Properties predicted by machine learning for known or invented materials (not first-principles results)

Calculations on the OsSi (100)/SrZn2P2 (0001) interface with ML-r²SCAN+rVV10 yield an interface dipole potential step ΔV of 0.56 eV. Calculations on the Cu2GeTe3 (010)/MgSb2O6 (001) interface with ML-r²SCAN+rVV10 yield an interface dipole potential step ΔV of -1.18 eV. Calculations on the BaNb4O6 (001)/CuGaO2 (01-12) interface with ML-r²SCAN+rVV10 yield an interface dipole potential step ΔV of -1.18 eV. Calculations on the rhombohedral Ga2O3 (01-12)/IrF3 (01-12) interface, lattice match 2 with ML-r²SCAN+rVV10 yield an interface dipole potential step ΔV of -2.47 eV.